These calculated values have been blurred a little, so none is exact.

With the approximate r²SCAN functional, the E_seg at the most stable site for Zn in Mo at 500 K works out to -1.1 eV.
For the E_seg at the most stable site of Ir dissolved in Ti at 550 K, approximate r²SCAN yields about -0.66 eV.
Approximate r²SCAN | Os dissolved in Cu at 550 K | E_seg at the most stable site | about -0.16 eV
The approximate r²SCAN value of the E_seg at the most stable site for S dissolved in Ag at 500 K is -0.70 eV.
System: Ni in Cu at 400 K; functional: approximate r²SCAN; E_seg at the most stable site: about -0.09 eV.
In approximate r²SCAN, the E_seg at the most stable site associated with C dissolved in Co (hcp) at 500 K is -0.7 eV.
Q: What is the approximate r²SCAN E_seg at the most stable site for Ge dissolved in Co at 700 K? A: -0.36 eV.
